orthorhombic MgO3S (space group Pnma), magnesium vacancy diffusion, ion charge: 2, path: the easiest by ML-HSE06 on a learned potential's paths → migration energy 1.86 eV
Hf2PtGa2 (space group P4/mbm), Hf migration by the vacancy mechanism, path: the easiest by ML-r2SCAN on a learned potential's paths → migration energy 2.66 eV
orthorhombic BaO3Pb (space group P212121), barium vacancy diffusion, ion charge: 2, path: the easiest by ML-r2SCAN on a learned potential's paths → migration energy 1.45 eV
cubic Bi2NaNbO6 (space group Pa-3), bismuth vacancy diffusion, ion charge: 2, path: the easiest by ML-r2SCAN+U on a learned potential's paths → migration energy 2.10 eV
CeO2 (space group I4/mmm), Ce migration by the vacancy mechanism, charge: 2, path: the easiest by ML-HSE06 on a learned potential's paths → migration energy 2.73 eV
monoclinic FeGe2MgO6 (space group C2/c), germanium vacancy diffusion, ion charge: 2, path: the easiest by ML-HSE06 on a learned potential's paths → migration energy 1.38 eV
hexagonal Bi3La5Ni (space group P63/mcm), diffusion of interstitial lanthanum, path: the easiest by ML-r2SCAN+rVV10 on a learned potential's paths → migration energy 0.52 eV
tetragonal CaKNi4P4 (space group P4/mmm), diffusion of interstitial potassium, ion charge: 2, path: the easiest by ML-HSE06 on a learned potential's paths → migration energy 0.28 eV
tetragonal Cd3P2 (space group P42/nmc), phosphorus vacancy diffusion, ion charge: 2, path: the easiest by ML-HSE06 on a learned potential's paths → migration energy 1.03 eV
trigonal Nb2NiO6 (space group P321), diffusion of interstitial nickel, ion charge: 1, path: the easiest by ML-r2SCAN+U on a learned potential's paths → migration energy 1.87 eV
C6H13CdNO9 (space group P21), O migration by the vacancy mechanism, charge: -2, path: the easiest by ML-r2SCAN on a learned potential's paths → migration energy 0.77 eV
SrO (space group Fm-3m), Sr migration by the vacancy mechanism, charge: 2, path: the easiest by ML-HSE06 on a learned potential's paths → migration energy 1.72 eV
tetragonal O5RuY2 (space group P42/m), yttrium vacancy diffusion, ion charge: 3, path: the easiest by ML-r2SCAN+U on a learned potential's paths → migration energy 2.26 eV
orthorhombic CdHg6MgTe8 (space group Amm2), mercury vacancy diffusion, ion charge: 2, path: the easiest by ML-HSE06 on a learned potential's paths → migration energy 0.92 eV
tetragonal F2Mg (space group P42/mnm), fluorine vacancy diffusion, ion charge: -1, path: the easiest by ML-r2SCAN on a learned potential's paths → migration energy 0.55 eV
cubic Ga2O4Zn (space group Fd-3m), zinc vacancy diffusion, ion charge: 2, path: the easiest by ML-r2SCAN on a learned potential's paths → migration energy 0.62 eV